# Predictions of a model fitted to DFT for possibly hypothetical materials (not calculations)

| Crystal | Symmetry | Method | Result |
|---|---|---|---|
| rhombohedral Hf16MgTa7V8Ge16 | R3 | ML-DFT-r2SCAN | magnitude of the spin polarization at the Fermi level 0.8 % |
| RaIn3GaS7 | P21/c | ML-DFT-HSE06 | volume 25.6 Å^3/atom |
| rhombohedral Bi3GaS6 | R3m | ML-r²SCAN+rVV10 and r²SCAN | maximum shear piezoelectric coefficient d 103 pC/N |
| orthorhombic Y2Al4GaCu4Pd2 | Pmmn | ML-DFT-r2SCAN | interband imaginary permittivity ε″ at 3 eV 11.0 |
| tetragonal NaPb | I41/acd | ML-DFT-r2SCAN | mn* parallel to the (001) plane 0.220 m_0 |
| Sr2ZnF6 | P21/c | ML-DFT-r2SCAN | elastic modulus c11 62 GPa |
| In0.4375Al0.5625As0.375P0.625/AlAs0.625P0.375 on In0.5625Ga0.4375P(001) | - | ML-HSE06 + spin-orbit coupling | predicted bandgap of In0.4375Al0.5625As0.375P0.625 2.05 eV |
| Hf2Pd2AlBi | I-42d | ML-DFT-r2SCAN | B/G ratio 2.22 |
| monoclinic AgZrSeO6 | C2/c | ML-DFT-r2SCAN | predicted minimum direct band gap 0.73 eV |
| tetragonal TeV2O4 | I41/amd | ML-DFT-r2SCAN | magnon band width 189 meV |
| monoclinic CuMoSb2S6 | C2 | ML-r²SCAN+rVV10 and PBEsol+U | highest LO frequency of the IR-active modes 395 cm-1 |
| rhombohedral CaPb3Cl8 | R-3m | ML-r²SCAN+rVV10 | predicted minimum vertical band gap in the presence of SOC 3.19 eV |
| Hf2GeN | P63/mmc | ML-DFT-r2SCAN | phonon band centre 229 cm-1 |
| tetragonal MgBa3Te4 | I-42m | ML-r²SCANh | density ρ 4.78 g/cm3 |
| orthorhombic SrCaAu3 | Cmcm | ML-DFT-r2SCAN | predicted energy gap including spin-orbit interaction 0.00 eV |
| Y32Ga9Te16Ir3Se4 | R-3m | ML-r²SCAN+rVV10 | (ρλ)_max (worst transport axis) 80 ×10⁻¹⁶ Ω m² |
| rhombohedral Bi16Sc15MoO48 | R3 | ML-DFT-r2SCAN | IR intensity summed over all modes 33579 km/mol |
| orthorhombic SrY2TiN4 | Cmcm | ML-DFT-r2SCAN | ΘD 511 K |
| hexagonal Ca3Zr3Zn4Au5 | P-6c2 | ML-DFT-r2SCAN | interband imaginary permittivity ε″ at 5 eV 6.78 |
| monoclinic Sr2La2Ta4BiP3 | Pm | ML-DFT-r2SCAN | elastic modulus c11 136 GPa |
| tetragonal Sr2Ca2As2O | I4/mmm | ML-DFT-r2SCAN | absolute infrared intensity of the most intense band 1393 km/mol |
| tetragonal CaSnSb2 | I-42d | ML-r²SCAN+rVV10 and r²SCAN | maximum effective transverse piezoelectric coefficient e31,f 0.83 C/m² |
| monoclinic KRbNd2Sn2Te8 | P21 | ML-r²SCAN+rVV10 and r²SCAN | magnitude of the hydrostatic piezoelectric strain constant 3.17 pC/N |
| Ca2ZrSe4 | I4/mmm | ML-r²SCAN+rVV10 shifted to the HSE06 gap | predicted offset of the absorption onset above the band gap 0.664 eV |